Estimated by a model fitted to DFT

estimated r²SCAN+rVV10 run on Pm-3m Pd3Sn(100) on Pm-3m CoAl(110) finished: work of interfacial separation = 3.9 J/m²
estimated r²SCAN+rVV10 run on hexagonal ZnS(101̄0) deposited on trigonal Tm₂O₂S(0001) finished: work of interfacial separation = 0.83 J/m²
estimated r²SCAN+rVV10 run on rhombohedral HgIn(112̄0) deposited on body-centered cubic V(100) finished: work of interfacial separation = 2.82 J/m²
estimated r²SCAN+rVV10 run on cubic ScPt(111) deposited on cubic Mo₃Ga(111) finished: work of interfacial separation = 3.63 J/m²